Estimated by a model fitted to DFT

Within ML-estimated r2SCAN+rVV10, Nb3Se4(10-10) [P63/m] grown on AlInAs2(112) [P-4m2] [zincblende (110)] (remark: this method failed a lab check: work of separation) is found to have an ideal work of separation of 0.94 J/m2.

Within ML-estimated r2SCAN+rVV10, CaCl2(110) [Pnnm] grown on K2S(110) [Fm-3m] is found to have an ideal work of separation of 0.47 J/m2.

Within ML-estimated r2SCAN+rVV10, SrTl(111) [Pm-3m] grown on YbPd(111) [Pm-3m] is found to have an ideal work of separation of 1.92 J/m2.

Ag(111) [Fm-3m] grown on MgTe2O5(010) [Pbcn] was studied in ML-estimated r2SCAN+rVV10 (remark: this method failed a lab check: work of separation), where its ideal work of separation equals 0.7 J/m2.

Within ML-estimated r2SCAN+rVV10, Sr(111)/Ti-terminated Ti3SiC2(0001) (312 MAX type) (remark: this method has passed no lab check, and failed one on pairs that react) is found to have an ideal work of separation of 1.79 J/m2.

Cmcm BaPdS2(010) on Pmc21 InGaN2(110) [wurtzite (10-10)] was studied in ML-estimated r2SCAN+rVV10, where its ideal work of separation equals 1.6 J/m2.

Al(001) on Li3PO4(010) (lithiophosphate structure) was studied in ML-estimated r2SCAN+rVV10 (remark: this method failed a lab check: a work of adhesion's change between two substrates), where its ideal work of separation equals 0.45 J/m2.

PdCu3(110) [Pm-3m] grown on Sb(0001) [R-3m] was studied in ML-estimated r2SCAN+rVV10, where its ideal work of separation equals 1.85 J/m2.

Co(10-10) [P63/mmc] grown on Rb2HgO2(001) [I4/mmm] was studied in ML-estimated r2SCAN+rVV10 (remark: this method failed a lab check: work of separation), where its ideal work of separation equals 0.85 J/m2.

Nb21S8(110) [I4/m] grown on Ga2Te5(101) [I4/m] was studied in ML-estimated r2SCAN+rVV10 (remark: this method failed a lab check: work of separation), where its ideal work of separation equals 3.01 J/m2.

Fm-3m Al(110) on P6/mmm LaGa2(10-12) was studied in ML-estimated r2SCAN+rVV10, where its ideal work of separation equals 2 J/m2.

TiB2(10-12) [P6/mmm] grown on Ni3Si(100) [Pm-3m] was studied in ML-estimated r2SCAN+rVV10, where its ideal work of separation equals 4.98 J/m2.